# Surrogate-model predictions for real and hypothetical materials (not calculations)

Calculations on K4GeO4 in P-1 with ML-r2SCAN yield a conduction-band effective mass of 0.47 mₑ. With ML-r2SCAN, we obtain for the crystalline BiC–HfSiO<sub>4</sub> interface (remark: a learned potential made the glass) an unrelaxed work of separation of 0.53 J m⁻². With ML-r2SCAN+rVV10, we obtain for CaI2·2H2O in C2/m a conduction-band effective mass of 0.40 mₑ. Calculations on the (100) surface plane of BaTiGe<sub>2</sub>O<sub>7</sub> in C2 with ML-r2SCAN+U yield a surface energy per unit area of 0.96 J m⁻². Calculations on Se<sub>F</sub> in SrMgZnF<sub>6</sub> in P-31c with ML-r2SCAN with HSE06 band edges (remark: further charges may be stable) yield a transition level ε(0/−) measured from the VBM of 4.42 eV. Calculations on HgF<sub>2</sub>·H<sub>2</sub>O in P4/nmm with ML-r2SCAN+rVV10 yield a modulus of rigidity of 15.3 GPa. With ML-r2SCAN with HSE06 band edges, we obtain for Ni<sub>Ge</sub> in Be<sub>2</sub>SnGeAs<sub>4</sub> in I-4 (remark: further charges may be stable) a transition level ε(0/−) measured from the VBM of 0.34 eV. With ML-r2SCAN+U+rVV10, we obtain for CrSn2F6 in P-1 an effective mass (holes) of 11.9 mₑ. Calculations on the Pb<sub>0.5</sub>Sr<sub>0.5</sub>SnO<sub>3</sub>/KTaO<sub>3</sub> interface grown on SrHf<sub>0.75</sub>Ti<sub>0.25</sub>O<sub>3</sub>(001) with an ML model of a dielectric-dependent hybrid + SOC (remark: this method failed a lab check) yield a conduction-band edge of KTaO<sub>3</sub> above that of Sr<sub>0.5</sub>Pb<sub>0.5</sub>SnO<sub>3</sub> of -0.07 eV. With an ML model of the study of a defect (r2SCAN, against HSE06's band edges), we obtain for H<sub>i</sub> in SnGe<sub>2</sub>Si in I-42d (remark: further charges may be stable) an E<sub>form</sub> (mid-gap Fermi level, growth conditions favoring the defect) of 1.88 eV. Calculations on BaCaCoN<sub>2</sub> in C2/m with ML-HSE06 yield a predicted band gap of 1.60 eV. With ML-RPBE, we obtain for the (20-1) surface of Ni5Ir6 in C2/m a CH<sub>3</sub> adsorption energy (RPBE) of 0.54 eV. With an ML model of the study of adsorption in HSE06 (starting from r2SCAN's structures), we obtain for the (110) surface plane of Cu<sub>24</sub>MgAl<sub>7</sub>S<sub>32</sub> in Cmm2 a ΔE<sub>ads</sub>(CO) at the HSE06 level of -0.69 eV. Calculations on Bi<sub>2</sub>ZnO<sub>4</sub> in P4<sub>2</sub>/mbc with ML-r2SCAN+rVV10 yield a formation energy from the elements of -1.36 eV per atom. With an ML model of a dielectric-dependent hybrid + SOC, we obtain for PbSnO3/CaHfO3 on Ba0.5Sr0.5HfO3(001) (remark: this method failed a lab check) a valence-band edge of PbSnO<sub>3</sub> above that of CaHfO<sub>3</sub> of 0.83 eV. Calculations on Bi<sub>2</sub>SF<sub>4</sub> in P4<sub>2</sub>/mnm with ML-r2SCAN yield a conduction-band effective mass of 0.39 mₑ. Calculations on Sc<sub>Y</sub> in Y<sub>4</sub>Si<sub>2</sub>O<sub>7</sub>S<sub>3</sub> in I4<sub>1</sub>/amd (under the most favorable growth conditions for the defect) with ML-r2SCAN with HSE06 band edges (remark: further charges may be stable) yield a defect formation energy E^f for a mid-gap Fermi level of 0.34 eV. With ML-HSE06, we obtain for v<sub>S</sub> in Hg<sub>4</sub>BeS<sub>5</sub> in I-4 (remark: further charges may be stable) a transition level ε(+/0) measured from the VBM of 1.02 eV. Calculations on the (101) surface plane of Co<sub>3</sub>(PO<sub>4</sub>)<sub>2</sub> in P2<sub>1</sub>/c (from the bulk band edges) with ML-r2SCAN+U yield a VBM depth below vacuum of 7.44 eV. Calculations on the (10-10) surface plane of SiSn<sub>3</sub>W<sub>5</sub>S<sub>2</sub>N<sub>6</sub> in P6<sub>3</sub>/mmc with an ML model of the study of adsorption in HSE06+D4 (starting from r2SCAN's structures) yield an adsorption energy E<sub>ads</sub> of OH calculated using HSE06 with the D4 dispersion correction of -1.39 eV. Calculations on Pm-3m HoRh(110) on R-3 CaSnO3(0001) with ML-r2SCAN+rVV10 with HSE06 band edges (remark: this method failed a lab check; 4f levels left out) yield a barrier height Φ<sub>Bn</sub> of -0.15 eV. With ML-r2SCAN+rVV10, we obtain for Rb2SeI6 in Fm-3m a conduction-band effective mass of 0.249 mₑ. With ML-r2SCAN, we obtain for the (010) surface plane of Be<sub>2</sub>Ta<sub>2</sub>O<sub>7</sub> in Cmcm a VBM depth below vacuum of 7.63 eV. With ML-r2SCAN with HSE06's shift, we obtain for Mg<sub>0.79</sub>Ti<sub>0.21</sub>O<sub>1.07</sub>N<sub>0.093</sub> glass (remark: a learned potential made the glass; this method failed a lab check) a predicted E<sub>g</sub> (Tauc) of 4.13 eV. Calculations on Cd3ZnS4 in Imm2 with ML-r2SCAN yield a high-frequency dielectric constant ε<sub>∞</sub> (r2SCAN) of 5.48. Calculations on v<sub>O</sub> in ScAlTeO<sub>6</sub> in P-31c with ML-r2SCAN with HSE06 band edges (remark: further charges may be stable) yield a transition level ε(+/0) measured from the VBM of 2.20 eV. Calculations on Fe<sub>Sb</sub> in K<sub>6</sub>Na<sub>3</sub>AlSb<sub>4</sub> in P6<sub>3</sub>/mmc with ML-DD-RSH-CAM (remark: further charges may be stable) yield a transition level ε(+/0) measured from the VBM of 0.57 eV. Calculations on AlIn<sub>4</sub>Pd<sub>2</sub>Au in R3m with ML-r2SCAN yield a plasma frequency of 6.66 eV. With ML-r2SCAN, we obtain for KLu(SeO<sub>3</sub>)Br<sub>2</sub> in P2<sub>1</sub>/c (temperature: 300) an isotopically pure average lattice thermal conductivity at 300 K (r2SCAN, BTE) of 0.56 W/(m K). With ML-r2SCAN+rVV10, we obtain for amorphous In45Hf28Sn27 oxide (remark: a learned potential made the glass) a Young modulus of 122 GPa. With ML-r2SCAN, we obtain for In<sub>2</sub>GeS<sub>2</sub> in P-3m1 a high-frequency dielectric constant ε<sub>∞</sub> (r2SCAN) of 8.3. Calculations on the (111) surface plane of TiZnAgAl in Pmmm with ML-RPBE yield a H<sub>2</sub>O adsorption energy (RPBE) of -0.52 eV.